Estimates, from a fitted model

For each compound: ML-estimated band gap E_g [eV]; ML-estimated formation enthalpy [eV per atom]
La$_5$P$_2$S$_9$Cl$_3$ (Pbcm) | 3.1 -1.92
K0.3SmRb0.7Se2 | 2.9 -1.97
Li2Ga2GeSe6 (Cc) | 2.6 -0.85
MgSnSb$_2$ (magnesium tin antimonide) | 0.69 -0.21
Al0.69Ga2.31Fe | 0.33 -0.23
NaYW$_4$O$_{10}$ | 1.1 -2.38
SnAgF$_3$ (tin silver fluoride) | 3.7 -1.86
CrAs$_2$I$_2$O$_{11}$ | 2.7 -1.13
Fe$_2$K$_2$B$_2$Se$_7$ | 1.6 -0.63
Li$_9$H$_2$W$_3$I$_3$O$_{13}$ | 4.1 -2.01
GaAs$_{0.85}$Bi$_{0.15}$ | 0.60 -0.34
In$_2$SrTe$_2$Se$_2$ | 1.7 -0.98
CsI$_{0.8}$N$_{0.2}$ | 2.2 -1.29
Ag2HgGeS4 | 1.8 -0.30
Hf$_{1.8}$Ti$_{0.2}$SN$_2$ | 2.6 -1.92
Bi$_2$Te$_{0.21}$O$_{2.79}$ | 2.4 -1.19
BiSn$_3$Cu$_{21}$Se$_{15}$I$_4$ | 1.1 -0.27
Cs$_{0.2}$K$_{1.8}$ZnSbS$_4$H | 2.8 -0.88
Sr$_{0.05}$Eu$_{0.95}$H$_2$ (strontium europium hydride) | 1.8 -0.69
V$_2$RbGdKNaO$_8$ | 3.6 -2.70
Ag2Se5 | 1.3 -0.03
Nb$_3$N$_5$ (niobium nitride) | 1.4 -0.96
K2TeBr2.51Cl3.49 | 2.2 -1.28
InO$_6$Sr$_2$V | 2.6 -2.77
Sn1.01Al0.0008In0.0092Ga0.01Te | 0.25 -0.30
AgK$_2$SbBr$_6$ | 2.2 -1.16
Mn0.83Ni1.17P2S6 | 1.7 -0.53
LiMg$_{0.69}$Mn$_{0.31}$P (lithium magnesium manganese phosphide) | 1.5 -0.79
Cd0.94Ba0.06Ga2Se4 | 2.5 -0.78
Na2Ru0.05Ir0.95O3 | 0.43 -1.44
Nb$_{0.13}$Mo$_{0.87}$S$_2$ (niobium molybdenum sulfide) | 1.5 -0.98
AgPSe$_3$ (C2/m) | 1.9 -0.18